Machine-learning estimates, not calculations

[ML-DFT-HSE06] Si-I, nickel–silver defect pair (Ni(i)–Ag(Si)): E_bind (positive = bound) for (Ag(Si)–Ni(i))^{-1} formed from Ag(Si)^{-1} + Ni(i)^{0} = 0.9 eV
[surrogate DFT-HSE06] rhombohedral LaAlO3 (space group R-3c), iron–copper defect pair (Fe(i)–Cu(i)): E_bind (positive = bound) for (Cu(i)–Fe(i))^{+4} formed from Cu(i)^{+2} + Fe(i)^{+2} = -0.25 eV
[estimated DFT-HSE06] cubic In2O3, nickel–tungsten defect pair (Ni(i)–W(In)): E_bind (positive = bound) for (W(In)–Ni(i))^{+4} formed from W(In)^{+3} + Ni(i)^{+1} = -1.38 eV
[ML-estimated DFT-HSE06] CuAu-I ordered InGaAs2 (space group P-4m2), Te on As's site next to interstitial Cl, an ordered alloy: E_bind (positive = bound) for (Te(As)–Cl(i))^{+2} formed from Te(As)^{+1} + Cl(i)^{+1} = -0.18 eV
[surrogate DFT-HSE06] zinc-blende InP (space group F-43m), magnesium–fluorine defect pair (Mg(In)–F(P)): E_bind (positive = bound) for (F(P)–Mg(In))^{+1} formed from F(P)^{+2} + Mg(In)^{-1} = 1.19 eV
[ML-predicted DFT-HSE06] θ-Al2O3, titanium–fluorine defect pair (Ti(Al)–F(O)): E_bind (positive = bound) for (F(O)–Ti(Al))^{0} formed from F(O)^{+1} + Ti(Al)^{-1} = 1.21 eV
[estimated DFT-HSE06] cubic diamond (C), sodium–germanium defect pair (Na(i)–Ge(C)): E_bind (positive = bound) for (Ge(C)–Na(i))^{+1} formed from Ge(C)^{0} + Na(i)^{+1} = -0.12 eV
[ML-DFT-HSE06] monoclinic HfO2, lithium–fluorine defect pair (Li(i)–F(O)): E_bind (positive = bound) for Fermi energy at the conduction band edge = 0.57 eV
[surrogate DFT-HSE06] zinc-blende GaP, chlorine–chlorine defect pair (Cl(P)–Cl(P)): E_bind (positive = bound) for (Cl(P)–Cl(P))^{+2} formed from Cl(P)^{+1} + Cl(P)^{+1} = 0.57 eV
[surrogate DFT-HSE06] monoclinic ZrO2 (space group P21/c), strontium–sodium defect pair (Sr(Zr)–Na(Zr)): E_bind (positive = bound) for (Na(Zr)–Sr(Zr))^{0} formed from Na(Zr)^{-1} + Sr(Zr)^{0} + h⁺ = 1.85 eV
[ML-estimated DFT-HSE06] wurtzite ZnO (space group P63mc), C on O's site next to Sc on Zn's site: E_bind (positive = bound) for (C(O)–Sc(Zn))^{+1} formed from C(O)^{0} + Sc(Zn)^{+1} = -0.05 eV
[ML-estimated DFT-HSE06] monoclinic InGaZnO4 (space group P2/m), tungsten–phosphorus defect pair (W(In)–P(In)), an ordered alloy: E_bind (positive = bound) for (P(In)–W(In))^{+3} formed from P(In)^{+2} + W(In)^{+1} = -0.1 eV
[estimated DFT-HSE06] α-quartz GeO2 (space group P3121), carbon–boron defect pair (C(Ge)–B(Ge)): E_bind (positive = bound) for (B(Ge)–C(Ge))^{+1} formed from B(Ge)^{0} + C(Ge)^{+1} = 1.08 eV
[ML-predicted DFT-HSE06] 2H-WSe2 (space group P63/mmc), Te on Se's site next to interstitial Cl: E_bind (positive = bound) for Fermi energy at the valence band edge = 0.11 eV
[estimated DFT-HSE06] A-La2O3, chlorine–selenium defect pair (Cl(i)–Se(O)): E_bind (positive = bound) for Fermi energy at mid-gap = 0.48 eV
[ML-predicted DFT-HSE06] 3C-SiC (space group F-43m), interstitial Cl next to interstitial K: E_bind (positive = bound) for Fermi energy at the valence band edge = -0.03 eV
[estimated DFT-HSE06] zinc-blende SiGe (space group F-43m), vacancy of Ge next to interstitial Cr, an ordered alloy: E_bind (positive = bound) for Fermi energy at mid-gap = 2.56 eV
[ML-estimated DFT-HSE06] CaF2 (space group Fm-3m), C on Ca's site next to a vacancy of Ca: E_bind (positive = bound) for (C(Ca)–V(Ca))^{0} formed from C(Ca)^{+2} + V(Ca)^{-2} = 2.14 eV
[ML-DFT-HSE06] α-quartz SiO2, hafnium–boron defect pair (Hf(Si)–B(Si)): E_bind (positive = bound) for (B(Si)–Hf(Si))^{-1} formed from B(Si)^{-1} + Hf(Si)^{0} = 0.31 eV
[ML-estimated DFT-HSE06] 2H-MoS2 (space group P63/mmc), vacancy–scandium defect pair (V(S)–Sc(Mo)): E_bind (positive = bound) for (Sc(Mo)–V(S))^{-1} formed from Sc(Mo)^{-1} + V(S)^{0} = 0.41 eV
[ML-predicted DFT-HSE06] cubic Y2O3 (space group Ia-3), Na on Y's site next to interstitial Na: E_bind (positive = bound) for (Na(Y)–Na(i))^{+1} formed from Na(Y)^{0} + Na(i)^{+1} = 0.46 eV
[estimated DFT-HSE06] β-Si3N4, sodium–lutetium defect pair (Na(i)–Lu(Si)): E_bind (positive = bound) for Fermi energy at mid-gap = 0.91 eV
[ML-predicted DFT-HSE06] alpha-GaN, molybdenum–fluorine defect pair (Mo(Ga)–F(N)): E_bind (positive = bound) for neutral defects = 0.95 eV
[surrogate DFT-HSE06] sinoite (Si2N2O), zinc–antimony defect pair (Zn(Si)–Sb(Si)): E_bind (positive = bound) for (Sb(Si)–Zn(Si))^{-3} formed from Sb(Si)^{-1} + Zn(Si)^{-2} = -0.85 eV
[surrogate DFT-HSE06] 2H-AlN, nitrogen–zinc defect pair (N(i)–Zn(Al)): E_bind (positive = bound) for Fermi energy at the valence band edge = 1.59 eV
[ML-DFT-HSE06] monoclinic HfZrO4 (space group Pc), scandium–cadmium defect pair (Sc(Hf)–Cd(Zr)), an ordered alloy: E_bind (positive = bound) for (Cd(Zr)–Sc(Hf))^{-3} formed from Cd(Zr)^{-2} + Sc(Hf)^{-1} = -0.22 eV
[ML-predicted DFT-HSE06] zinc-blende AlAs (space group F-43m), sulfur–copper defect pair (S(As)–Cu(Al)): E_bind (positive = bound) for (Cu(Al)–S(As))^{0} formed from Cu(Al)^{-1} + S(As)^{+1} = 0.8 eV